Estimates, from a fitted model

For each compound: ML-estimated energy gap [eV]; ML-estimated shear modulus [gigapascals]; ML-estimated formation enthalpy [eV per atom]; ML-estimated thermal conductivity [W/m·K]
Na3Y2Er2GaS9 is 3.0, 27.1, -1.97, 1.35
HgSe0.94Pt0.06 is 0.76, 14.0, -0.22, 0.64
V₁.₉₈Zn₀.₀₂O₃ is 0.58, 81, -2.55, 6.3
NbNaS₃ is 1.4, 18.2, -1.14, 1.37
HfTeO is 1.2, 33.4, -2.34, 3.92
Ce₂.₁₉Fe₀.₈₁CoGaS₇ is 1.1, 30.0, -1.51, 1.38
Zn₀.₉₂Cd₀.₀₈O is 3.0, 41.4, -1.75, 13.8
BiSbTm₀.₀₆Y₀.₉₄O₄Cl is 2.3, 38.1, -2.22, 1.61
Na0.47Ag0.03GePb1.75S4 is 2.0, 16.0, -0.57, 0.61
Li₀.₇₆Zn₀.₂₄Ga₀.₂Ge₁.₈N₃ is 3.5, 88, -0.50, 13.5
PNiSb₀.₉₂As₀.₀₈ is 0.53, 58, -0.29, 15.3
SnEr₂Te₅ is 0.31, 22.2, -1.03, 0.83
Sn₂ScBi₃Se₈ is 0.60, 20.9, -0.62, 0.68
V₂CsNa₃O₇ is 3.3, 20.9, -2.36, 1.49
CdTe₀.₉₆S₀.₀₄ is 1.5, 14.2, -0.52, 2.99
K₁.₇Rb₀.₃Se₃ is 1.5, 9.8, -0.92, 0.75
Li0.765Na0.135Mg0.05NbO3 is 3.7, 61, -2.78, 2.35
Rb₂PdN₀.₁C₁.₉ is 2.7, 13.1, -0.05, 2.03
Ba₃OI₃Br is 4.7, 11.6, -2.48, 0.72
Lu₅O₇ is 5.6, 74, -3.90, 11.7
Gd₁.₈₄Y₀.₁₆FeCrO₆ is 2.0, 87, -2.98, 3.39
Mo₂Hg₃O₉ is 3.2, 21.0, -1.37, 1.44
Si₀.₉₉Ga₀.₀₁ is 1.2, 60, -0.05, 57
TaInMg₂O₆ is 4.5, 86, -2.83, 5.1